Compound	Method	Remark	Electron barrier from the first layer into the second [eV]
Hg0.1875Mg0.8125S0.3125Se0.6875/CdS1−xSex (x = 0.3125) heterojunction, (001) orientation, at the in-plane lattice constant of GaAs	ML-HSE06 with spin–orbit coupling	this method failed a lab check	-0.6
InAs1−xSbx (x = 0.125)/GaAs1−xSbx (x = 0.5625) heterojunction, (001) orientation, at the in-plane lattice constant of GaSb	ML-HSE06 with spin–orbit coupling	this method failed a lab check	0.5
CdSe1−xTex (x = 0.0625)/Al0.4375Ga0.5625P0.3125Sb0.6875 heterojunction, (001) orientation, at the in-plane lattice constant of ZnTe	ML-HSE06 with spin–orbit coupling	this method failed a lab check	0.9
MgS1−xSex (x = 0.5625)/InxAl1−xAs (x = 0.25) heterojunction, (001) orientation, at the in-plane lattice constant of Si0.5Ge0.5	ML-HSE06 with spin–orbit coupling	this method failed a lab check	-0.1
In0.9375Al0.0625P/In0.625Ga0.375As0.25P0.75 on InP(001)	ML-HSE06 with spin–orbit coupling	this method failed a lab check	-0.1
InAs1−xPx (x = 0.5625)/InxGa1−xSb (x = 0.3125) heterojunction, (001) orientation, at the in-plane lattice constant of InP	ML-HSE06 with spin–orbit coupling	this method failed a lab check	0.6
GaAs1−xSbx (x = 0.5625)/InxGa1−xSb (x = 0.1875) heterojunction, (001) orientation, at the in-plane lattice constant of GaP0.375Sb0.625	ML-HSE06 with spin–orbit coupling	this method failed a lab check	0.2
InAs1−xSbx (x = 0.125)/AlxGa1−xAs (x = 0.6875) heterojunction, (001) orientation, at the in-plane lattice constant of AlAs0.8125Sb0.1875	ML-HSE06 with spin–orbit coupling	this method failed a lab check	0.9
HgxCd1−xS (x = 0.4375)/In0.25Al0.75As0.375Sb0.625 heterojunction, (110) orientation, at the in-plane lattice constant of Hg0.3125Cd0.6875S	ML-HSE06 with spin–orbit coupling	this method failed a lab check	1.2
GaAs1−xSbx (x = 0.3125)/InP heterojunction, (001) orientation, at the in-plane lattice constant of InP	ML-HSE06 with spin–orbit coupling	this method failed a lab check	0.0
In0.4375Al0.0625Ga0.5P/Al0.3125Ga0.6875As0.75P0.25 heterojunction, (001) orientation, at the in-plane lattice constant of GaAs	ML-HSE06 with spin–orbit coupling	this method failed a lab check	0.1
In0.75Ga0.25As/MgSe on AlAs(001)	ML-HSE06 with spin–orbit coupling	this method failed a lab check	1.0
InxAl1−xP (x = 0.625)/GaAs0.125P0.625Sb0.25 heterojunction, (001) orientation, at the in-plane lattice constant of In0.625Al0.375P	ML-HSE06 with spin–orbit coupling	this method failed a lab check	-0.1
AlAs/In0.25Ga0.75As0.625P0.375 heterojunction, (110) orientation, at the in-plane lattice constant of InP	ML-HSE06 with spin–orbit coupling	this method failed a lab check	-0.6
In0.125Al0.625Ga0.25N/InN heterojunction, (0001) orientation, at the in-plane lattice constant of GaN	ML-HSE06 with spin–orbit coupling	this method failed a lab check	-1.6
InAs/Zn0.625Mg0.375Se0.5625Te0.4375 on In0.375Al0.625As(001)	ML-HSE06 with spin–orbit coupling	this method failed a lab check	1.1
InxGa1−xAs (x = 0.4375)/In0.125Al0.875As0.6875P0.3125 heterojunction, (001) orientation, at the in-plane lattice constant of GaAs	ML-HSE06 with spin–orbit coupling	this method failed a lab check	0.4
Al0.5625Ga0.4375As/AlAs on AlAs(001)	ML-HSE06 with spin–orbit coupling	this method failed a lab check	-0.2
AlAs0.0625P0.9375/In0.125Ga0.875P on GaAs(110)	ML-HSE06 with spin–orbit coupling	this method failed a lab check	0.3
InxGa1−xP (x = 0.375)/AlxGa1−xAs (x = 0.4375) heterojunction, (001) orientation, at the in-plane lattice constant of GaAs	ML-HSE06 with spin–orbit coupling	this method failed a lab check	0.2
MgS/Si0.875Ge0.03125Sn0.09375 heterojunction, (110) orientation, at the in-plane lattice constant of GaP	ML-HSE06 with spin–orbit coupling	this method failed a lab check	-0.7
AlSb/InxAl1−xAs (x = 0.5625) heterojunction, (001) orientation, at the in-plane lattice constant of GaSb	ML-HSE06 with spin–orbit coupling	this method failed a lab check	-0.9
AlSb/InAs0.5625P0.4375 on In0.6875Ga0.3125Sb(001)	ML-HSE06 with spin–orbit coupling	this method failed a lab check	-1.2
AlxGa1−xAs (x = 0.9375)/AlAs1−xSbx (x = 0.875) heterojunction, (110) orientation, at the in-plane lattice constant of Ge	ML-HSE06 with spin–orbit coupling	this method failed a lab check	-0.3